Estimated by a model fitted to DFT

Crystal	Space group	Case	Theory	Remark	Result
2H-WSe2	-	B_W-H_i pair	estimated HSE06	shallow levels aren't counted	transition level above valence band (-1/-2) 0.57 eV
m-ZrO2	-	Zn on the Zr site beside a Ca_Zr substitution	estimated HSE06	shallow levels aren't counted	thermodynamic charge transition level (0/-1) from the valence band 1.12 eV
4H-SiC	-	Cl on the C sublattice in the first coordination shell of a single Br atom replacing C	ML-predicted HSE06	shallow levels aren't counted	ε(+1/0) − E_V 2.37 eV
sapphire (Al2O3)	-	complex of Sr substituting for Al and Si substituting for Al at nearest-neighbour separation	ML-estimated HSE06	shallow levels aren't counted	0/-2 level relative to the VBM 7.34 eV
α-quartz SiO2	-	Na_Si-F_i pair	ML-HSE06	shallow levels aren't counted	0/-1 thermodynamic level (from VBM) 2.37 eV
beta-Si3N4	-	complex of Al substituting for Si and K in place of one Si atom	ML-predicted HSE06	shallow levels aren't counted	transition level above valence band (+1/0) 0.6 eV
monoclinic Ga2O3	-	nearest-neighbor pair of interstitial Li and interstitial F	estimated HSE06	shallow levels aren't counted	transition level above valence band (+2/+1) 0.21 eV
wurtzite AlN	P63mc	substitutional Fe on the Al site as a nearest neighbour of the Sc_Al substitutional defect	ML-predicted HSE06	shallow levels aren't counted	+1/0 thermodynamic level (from VBM) 0.49 eV
baddeleyite-type HfO2	-	As on Hf's site next to interstitial H	estimated HSE06	shallow levels aren't counted	energy of the -2/-4 transition above the valence band top 5.14 eV
rutile GeO2	-	P at a Ge site next to a N interstitial	ML-predicted HSE06	shallow levels aren't counted	(+2/+1) level measured from the valence band maximum 1.51 eV
diamond cubic Si	-	Ga_Si-Se_Si complex	estimated HSE06	shallow levels aren't counted	position of the +1/0 level above the VBM 0.97 eV
hafnon (HfSiO4)	-	Mn_Si-Se_O complex	estimated HSE06	shallow levels aren't counted	0/-1 thermodynamic level (from VBM) 3.13 eV
hexagonal La2O3	P-3m1	Be_La substitutional defect in the first coordination shell of a vacancy left by a missing La atom	ML-HSE06	shallow levels aren't counted	location of ε(0/-1) above the valence band edge 1.26 eV
zinc-blende GaP	-	one Na atom in an interstitial position immediately neighbouring the Ga_i defect	estimated HSE06	shallow levels aren't counted	+2/0 charge-state transition energy above the VBM 1.64 eV
cubic Y2O3	Ia-3	complex of a C_O substitution and Te in place of one O atom	estimated HSE06	shallow levels aren't counted	E(+8/+6) − E_VBM 0.22 eV
HfZrO4	Pc	As on Hf's site next to Ge on Hf's site, an ordered alloy	ML-predicted HSE06	shallow levels aren't counted	transition level above valence band (+1/-1) 3.46 eV